Neural-network predictions for real and hypothetical materials (not simulated directly):

crystal & symmetry & theory & remark & result \\
\hline
P-31c Ti6O(0001) on F-43m InP(111)B & - & ML-r2SCAN+rVV10 & this method failed a lab check & work of separation 3.73 J/m² \\
AlSn8Te2Se7 & C2/m & ML-r2SCAN+rVV10 & - & estimated band gap 0.00 eV \\